Estimated by a model fitted to DFT

Crystal  Space group  System  Functional  Result
InGaAs2  -  Ni on interstitial sites in charge state +2, ordered zinc-blende  surrogate r2SCAN  migration energy 0.56 eV
Al2O3  R-3c  Cl_i in charge state +3, corundum  ML-estimated r2SCAN  kinetic barrier to long-range diffusion 2.79 eV
InP  -  Nb on In moving with a neighbouring V_In with charge -1, zinc-blende  ML-r2SCAN  long-range migration barrier 1.81 eV
GeO2  -  Cr(i)(0), rutile  ML-estimated r2SCAN  hopping barrier for long-range diffusion 1.12 eV
MgO  -  interstitial Ti atom [+1], rock-salt  ML-predicted r2SCAN  kinetic barrier to long-range diffusion 0.89 eV
InGaZnO4  P2/m  P_i [+3], ordered crystalline  ML-r2SCAN  kinetic barrier to long-range diffusion 1.76 eV
β-Si3N4  -  +2 state of C atom at an interstitial site  ML-predicted HSE06  rate-limiting migration barrier 1.04 eV
LiTaO3  -  Pt atom at an interstitial site in the 0 charge state, rhombohedral  ML-r2SCAN  rate-limiting migration barrier 1.3 eV
bulk 2H-WSe2  -  S_int carrying total charge +2  ML-estimated r2SCAN  activation energy for migration 1.09 eV
orthorhombic Si2N2O  -  interstitially diffusing F with charge +1  estimated r2SCAN  energy barrier for diffusion (excluding formation) 1.38 eV
4H-SiC  -  +1 state of Ta(i)  surrogate HSE06  rate-limiting migration barrier 2.38 eV
hafnon, HfSiO4  -  P substituting O and migrating via a O vacancy [0]  ML-r2SCAN  migration barrier 3.31 eV
AlAs  F-43m  migration of interstitial lutetium, zinc-blende, charge +3  ML-r2SCAN  migration barrier 1.69 eV
Si  Fd-3m  migration of interstitial Cr, diamond-cubic, charge +1  ML-r2SCAN  hopping barrier for long-range diffusion 0.75 eV
LaAlO3  -  diffusing Ta interstitials in charge state +2, rhombohedral  ML-predicted r2SCAN  rate-limiting migration barrier 1.86 eV
hexagonal La2O3  -  0 state of Zr in interstitial configuration  ML-predicted HSE06  migration barrier 1.25 eV